Estimated by a model fitted to DFT

[surrogate HSE06 hybrid DFT] monoclinic ZrO2 [P21/c], W on Zr's site next to interstitial vanadium (V, which isn't a vacancy): E_bind for W_Zr^{+} + vanadium_i^{2+} -> (W_Zr–vanadium_i)^{3+} (isolated defects minus complex) = 0.02 eV
[surrogate HSE06] diamond cubic Si, nearest-neighbor pair of interstitial Si and a Sc atom occupying a Si site: neutral binding energy = 1.92 eV
[ML-estimated HSE06] 4H-SiC [P63mc], complex of B occupying one Si site and the Te_Si substitutional defect at nearest-neighbour separation: association energy for B_Si(-1) + Te_Si(+1) → B_Si–Te_Si(0) = 0.75 eV
[ML-HSE06] zinc-blende GaAs, 1NN complex of an interstitial Fe atom with one Nb atom in place of a host Ga atom: binding energy with the Fermi level at mid-gap = 0.32 eV
[ML-predicted HSE06] monoclinic HfO2 [P21/c], first-neighbour pair formed by C on the O sublattice and the Mn_Hf substitutional defect: complex binding energy for total charge +3 = 2.97 eV
[estimated HSE06] InGaZnO4 [P2/m], As_O-P_In pair, an ordered alloy: binding energy (positive if they attract) (Fermi level at mid-gap) = 0.84 eV